| compound | symmetry | method | valence-band hole effective mass [m0] |
|---|---|---|---|
| Tl2CdSnTe4 | I-42m | ML-r2SCAN+rVV10 | 0.47 |